compound, symmetry, theory, static dielectric constant κ
La₃Na₁₀Nd₅Te₂₀Y₂, Cm, ML-r2SCAN, 15.7